compound  space group  case  method  remark  result
MgAl₂SiN₄  I4̄2m, #121  substitutional tungsten impurity at the silicon site (W_{Si}), in the growth that favours it most  ML-r2SCAN with HSE06 band edges  further charges may be stable  formation energy (EF = Eg/2) 1.65 eV
NiSb₂ on a 3C-SiC (100) substrate  -  -  ML-DFT (r2SCAN)  -  interfacial energy σ 1.65 J/m2